Estimated by a model fitted to DFT

We ran ML-r²SCAN+rVV10 on I4/mmm Pa(101) on Fd-3m LiGa(100) and found that its ideal work of separation (W_sep) is 2.7 J/m^2.
When Co(110) (Fm-3m)/Cs2TeCl6(111) (Fm-3m) is calculated with ML-r²SCAN+rVV10 (remark: this method failed a lab check: work of separation), the ideal work of separation (W_sep) is 1.1 J/m^2.
We ran ML-r²SCAN+rVV10 on B13C2(0001) (R-3m)/Ac(100) (Fm-3m) and found that its ideal work of separation (W_sep) is 3 J/m^2.
We ran ML-r²SCAN+rVV10 on P63/mmc Ru2B3(10-11) on P21212 Pd7Se4(010) and found that its ideal work of separation (W_sep) is 2.9 J/m^2.
When CuAl2(101) (I4/mcm)/Hf3Te2(001) (I4/mmm) is calculated with ML-r²SCAN+rVV10, the ideal work of separation (W_sep) is 0.5 J/m^2.
When Nb4N5(100) (I4/m)/BaNb2O6(001) (C222_1) is calculated with ML-r²SCAN+rVV10 (remark: this method failed a lab check: work of separation), the ideal work of separation (W_sep) is 1.8 J/m^2.
We ran ML-r²SCAN+rVV10 on Immm Rb2PtS2(011) on Cmcm BaZnOS(110) and found that its ideal work of separation (W_sep) is 0.8 J/m^2.
When Zr5Ge3(10-10) (P6_3/mcm)/TaB(010) (Cmcm) is calculated with ML-r²SCAN+rVV10, the ideal work of separation (W_sep) is 4.6 J/m^2.
When Fm-3m Cu(110) on Fm-3m Rb2TeCl6(111) is calculated with ML-r²SCAN+rVV10 (remark: this method failed a lab check: work of separation), the ideal work of separation (W_sep) is 0.9 J/m^2.
We ran ML-r²SCAN+rVV10 on YPt2(110) (Fd-3m)/NdPt2(110) (Fd-3m) and found that its ideal work of separation (W_sep) is 3.9 J/m^2.
When BaTiO3(100) (P4mm)/IrP3(100) (Im-3) is calculated with ML-r²SCAN+rVV10, the ideal work of separation (W_sep) is 1.1 J/m^2.
We ran ML-r²SCAN+rVV10 on Co(0001) (P6_3/mmc)/V6Si5(110) (Ibam) and found that its ideal work of separation (W_sep) is 4.7 J/m^2.
When LaNi2(111) (Fd-3m)/Hf3Te2(001) (I4/mmm) is calculated with ML-r²SCAN+rVV10, the ideal work of separation (W_sep) is 1.1 J/m^2.
We ran ML-r²SCAN+rVV10 on Pd3Te2(110) (Cmcm)/RuAl(110) (Pm-3m) and found that its ideal work of separation (W_sep) is 3 J/m^2.
When I-42m V3S(101) on Pm-3m HoHg(111) is calculated with ML-r²SCAN+rVV10, the ideal work of separation (W_sep) is 2.8 J/m^2.
We ran ML-r²SCAN+rVV10 on P63/mmc Ti(0001) on Fm-3m TbAs(100) and found that its ideal work of separation (W_sep) is 2.5 J/m^2.